Surrogate-model predictions

With ML-predicted r²SCAN, we obtain for Sr_i diffusion in disilicon dinitride oxide (Si2N2O) [Cmc2_1] (orthorhombic, +2 charge state) a migration barrier of 1.12 eV. Calculations on an interstitial H atom adjacent to a substitutional P atom (H_i–P_Si) in silicon (Si) with ML-estimated HSE yield a binding energy Eb for P_Si¹⁺ + H_i¹⁺ → (P_Si-H_i)²⁺ (energy released on pairing) of -0.48 eV. Calculations on an interstitial Mn atom adjacent to O-site Br (Mn_i–Br_O) in monoclinic hafnium oxide with ML-estimated HSE yield a binding energy Eb for Br_O¹⁺ + Mn_i⁴⁺ → (Br_O-Mn_i)⁵⁺ (energy released on pairing) of -0.67 eV. Calculations on S_i diffusion in yttrium oxyfluoride (YOF) [R-3m] (rhombohedral, -2 charge state) with estimated HSE yield a migration barrier of 1.56 eV. With surrogate HSE, we obtain for Te-site I adjacent to Te-site C (I_Te–C_Te) in cadmium telluride (CdTe) a binding energy Eb for EF at the VBM (energy released on pairing) of 0.27 eV. Calculations on an interstitial vanadium atom adjacent to B-site C in boron nitride (BN) [F-43m] with ML-estimated HSE (remark: shallow levels aren't counted) yield a (3+/4+) CTL above the VBM of 0.39 eV. With estimated HSE, we obtain for Ga-site Na adjacent to Ga-site B (Na_Ga–B_Ga) in gallium arsenide (GaAs) a binding energy Eb for EF at the VBM (energy released on pairing) of 0.36 eV. Calculations on an interstitial O atom adjacent to an interstitial H atom (O_i–H_i) in gallium nitride (GaN) with ML-predicted HSE (remark: shallow levels aren't counted) yield a (1-/1+) CTL above the VBM of 2.03 eV. With surrogate HSE, we obtain for an interstitial O atom adjacent to a substitutional Cd atom (O_i–Cd_Ge) in germanium (Ge) a binding energy Eb for Cd_Ge²⁻ + O_i⁰ + h⁺ → (Cd_Ge-O_i)¹⁻ (energy released on pairing) of 0.03 eV. Calculations on a pair made of gallium incorporated on the silicon sublattice and manganese incorporated on the carbon sublattice in 4H-silicon carbide with estimated HSE yield a binding energy Eb for Ga_Si¹⁻ + Mn_C¹⁻ → (Ga_Si-Mn_C)²⁻ (energy released on pairing) of -0.36 eV. With surrogate HSE, we obtain for an interstitial Li atom adjacent to Si-site Hf (Li_i–Hf_Si) in β-silicon nitride (remark: shallow levels aren't counted) a (1-/0) CTL below the CBM of 1.61 eV. Calculations on B-site Ta adjacent to B-site Na (Ta_B–Na_B) in cubic boron arsenide with estimated HSE yield a binding energy Eb for Na_B¹⁻ + Ta_B²⁺ → (Na_B-Ta_B)¹⁺ (energy released on pairing) of 1.21 eV. With ML-predicted HSE, we obtain for Zn-site Ca adjacent to Zn-site Be (Ca_Zn–Be_Zn) in zinc oxide (ZnO) a binding energy Eb for EF at the CBM (energy released on pairing) of 0.18 eV. With estimated HSE, we obtain for Zr-site Y adjacent to Zr-site Cu (Y_Zr–Cu_Zr) in ordered Hf0.5Zr0.5O2 [Pc] (ordered mixed crystal) a binding energy Eb for Cu_Zr⁰ + Y_Zr¹⁻ → (Cu_Zr-Y_Zr)¹⁻ (energy released on pairing) of 0.64 eV. With estimated r²SCAN, we obtain for Ga_i diffusion in aluminum arsenide (AlAs) (+1 charge state) a migration barrier of 1.15 eV. Calculations on an interstitial Ni atom adjacent to Zr-site Cd (Ni_i–Cd_Zr) in monoclinic zirconia with ML-estimated HSE (remark: shallow levels aren't counted) yield a (0/1+) CTL above the VBM of 1.31 eV.